Machine-learning estimates, not calculations

Task: estimate the ML-estimated r²SCAN+rVV10 result for ZrW<sub>2</sub>(110) (Fd-3m) on a Fe(110) (Im-3m) substrate.
Answer: ideal work of separation 4.5 J/m²

Q: What does ML-estimated r²SCAN+rVV10 give for MoGe<sub>2</sub>(001) (Pnma) on a TaAs<sub>2</sub>(20-1) (C2/m) substrate?
A: The ideal work of separation is 2.3 J/m².

Q: What does ML-estimated r²SCAN+rVV10 give for Cu<sub>2</sub>SiS<sub>3</sub>(010) (Cc) on a Li<sub>2</sub>Te(111) (Fm-3m) substrate?
A: The ideal work of separation is 0.4 J/m².

Task: estimate the ML-estimated r²SCAN+rVV10 result for I4/mcm KN3(100) on I41/amd CaCrO4(100).
Answer: ideal work of separation 0.7 J/m²

Q: What does ML-estimated r²SCAN+rVV10 give for MgTa<sub>2</sub>O<sub>6</sub>(100) (P4<sub>2</sub>/mnm) on a RuTe<sub>2</sub>(100) (Pa-3) substrate?
A: The ideal work of separation is 0.6 J/m².

Task: estimate the ML-estimated r²SCAN+rVV10 result for Ni<sub>3</sub>P(100) (I-4) on a Zr<sub>3</sub>O(11-23) (R-3c) substrate.
Answer: ideal work of separation 4 J/m²

Q: What does ML-estimated r²SCAN+rVV10 give for SrGa<sub>4</sub>(112) (I4/mmm) on a BaZrO<sub>3</sub>(100) (Pm-3m) substrate (remark: this method failed a lab check: work of separation)?
A: The ideal work of separation is 1.1 J/m².

Q: What does ML-estimated r²SCAN+rVV10 give for P63/mmc Pt2Si3(0001) on R-3m As(0001)?
A: The ideal work of separation is 1.7 J/m².